Estimates, from a fitted model

Columns: ML-estimated C12 [GPa]; ML-estimated thermal conductivity [W/(cm K)]; ML-estimated Debye temperature [K]; ML-estimated highest phonon frequency [THz]
RbSmF4 = 30 0.0214 278 11.9